Crystal & Method & Remark & Formation energy [eV/atom] \\
\hline
a-Fe–Ga–B (70 at.% Fe, 9 at.% Ga and 21 at.% B) & ML-r²SCAN & a learned potential made the glass & 0.0 \\